Approximate values: calculated results with some random noise added.

The approximate r²SCAN value of the migration barrier (in all three dimensions) for the Co–vacancy pair moving on the Ni sublattice in fcc nickel is 0.8 eV.
In the case of Sc_Al, Sc_Ga or Sc_In at the In₀.₅Al₀.₅As/In₀.₅Ga₀.₅As(001) interface (impurity sheet density 1.44×10¹⁴ cm⁻²), the segregation energy (from the interior of In0.5Ga0.5As) from approximate r²SCAN is 0.06 eV.
With approximate r2SCAN (VASP, on a learned potential's structure, cutoff ev: 450, mesh ang: 32, semicore: True), the segregation energy per defect for a Ru (101̄1) grain boundary with C at interstitial site 1 and O at interstitial site 3 is about -0.65 eV.
Next is Mg_Sn in tetragonal rutile tin dioxide, where approximate PBE0 puts the transition level above valence band (-1/-2) at about 1.47 eV.
For a system consisting of an Y_Ca-Y_Ca pair in α-calcium fluoride (remark: the host may rearrange around Y_Ca–Y_Ca(-1); the host may rearrange around Y_Ca(-1)), the approximate r²SCAN binding energy (positive if they attract) (Y_Ca(-1) + Y_Ca(0) → Y_Ca–Y_Ca(-1)) is 1.13 eV.
